# Surrogate-model predictions for materials that may not exist

Within ML-r2SCAN, tetragonal Sr₄ZnAl [P4/mmm] is found to have an energy of formation of -0.11 eV per atom.

Within ML-r2SCAN, hexagonal Zr₂Cr₁₂P₇ [P6̄] is found to have an energy of formation of -0.60 eV per atom.